Machine-learning estimates, not calculations

{"formula": "SiC", "sg": "P63mc", "case": "Au migration by the vacancy mechanism, 4H, on Si's site, paired with a vacancy of Si, charge +1", "xc": "surrogate r2SCAN", "migration barrier [eV]": 4.5}
{"formula": "HfO2", "sg": "Pca21", "case": "Br migration by the interstitial mechanism, polar orthorhombic, charge +3", "xc": "ML-estimated HSE06", "migration barrier [eV]": 1.7}
{"formula": "zinc-blende ZnS", "case": "vacancy-mediated Br diffusion on the S sublattice, 3+ charge state", "xc": "ML-estimated r2SCAN", "migration barrier [eV]": 1.64}
{"formula": "ZrO2", "sg": "P21/c", "case": "S migration by the interstitial mechanism, monoclinic, charge 0", "xc": "ML-r2SCAN", "migration barrier [eV]": 1.8}
{"formula": "InP", "case": "vacancy-mediated Nb diffusion on the In sublattice, 1- charge state", "xc": "ML-estimated HSE06", "migration barrier [eV]": 1.83}
{"formula": "ZnTe", "sg": "F-43m", "case": "Mn migration by the interstitial mechanism, zinc-blende, charge +3", "xc": "ML-HSE06", "migration barrier [eV]": 0.9}
{"formula": "Si3N4", "sg": "P63/m", "case": "vanadium migration by the interstitial mechanism, β-phase, charge +1", "xc": "estimated r2SCAN", "migration barrier [eV]": 0.61}
{"formula": "zircon-type HfSiO4", "case": "interstitial Fe diffusion, 2+ charge state", "xc": "surrogate HSE06", "migration barrier [eV]": 0.57}
{"formula": "corundum Al2O3", "case": "interstitial W diffusion, 4+ charge state", "xc": "ML-HSE06", "migration barrier [eV]": 4.07}
{"formula": "CaF2", "sg": "Fm-3m", "case": "Au migration by the interstitial mechanism, fluorite-type, charge +2", "xc": "surrogate r2SCAN", "migration barrier [eV]": 1.95}